Q: What does ML-r2SCAN+U shifted to the HSE06 gap give for KRb2CrO4 in I222?
A: The direct-transition absorption onset at α = 10 × 10⁴ cm⁻¹ is 4.84 eV.

Q: What does ML-r2SCAN+rVV10 give for barium perrhenate in C2/m, monoclinic?
A: The energy of the next same-spin conduction band above the lowest conduction band is 0.03 eV.

Q: What does ML-r2SCAN+rVV10 give for ZnCdHgGe3P6 in P1?
A: The magnetic moment is 0.000 Bohr magnetons per atom.

Q: What does ML-r2SCAN+SOC give for CuInHfSe3 in Cmcm?
A: The CB spin splitting is 0.0 meV.

Q: What does ML-r2SCAN give for Hf2Zn2Ga in P4/mbm?
A: The T_vis of a 10 nm film is 21.2 %.

Task: estimate the ML-r2SCAN result for SrSc3Sb4 in Fmmm, orthorhombic.
Answer: modulus of elasticity 66 GPa

Q: What does ML-r2SCAN give for Zr7Ga15Ni in P4/mmm?
A: The sound velocity vT (shear mode) is 3.13 km s⁻¹.

Q: What does ML-r2SCAN, against HSE06's band edges give for the N_S defect in selenium monosulfide in I-4m2, tetragonal?
A: The ionization energy of the deepest defect level, measured from the nearer band edge is 0.76 eV.

Task: estimate the ML-r2SCAN result for Heusler Ni2NbAl.
Answer: interband ε2 at 0.75 eV 34.5

Q: What does ML-r2SCAN give for Y3Co4 in R-3, rhombohedral?
A: The small-sphere absorption in water over the 400–700 nm range is 14.2 μm²/μm³.

Task: estimate the ML-r2SCAN result for Sr2Tl7 in R-3m.
Answer: interband ε2 at 1.25 eV 38.6

Q: What does ML-r2SCAN give for Y3PtIn3 in C2/m, monoclinic?
A: The ρ0λ along the best axis is 14.8 ×10⁻¹⁶ Ω m².

Task: estimate the ML-r2SCAN result for the V_Os^{0} defect in Ge(OsO3)2 in P21/c, monoclinic (osmium-rich environment).
Answer: change in total magnetic moment 1.22 Bohr magnetons

Q: What does ML-r2SCAN give for Ta4SbTi in P4/mmm?
A: The negative ratio of transverse to axial strain is 0.342.

Task: estimate the ML-r2SCAN result for selenium trioxide in Cmcm, orthorhombic.
Answer: elastic constant C66 20.2 GPa

Task: estimate the ML-r2SCAN result for Hf12SnY3 in Pmmm, orthorhombic.
Answer: ρ·λ 19.8 ×10⁻¹⁶ Ω m²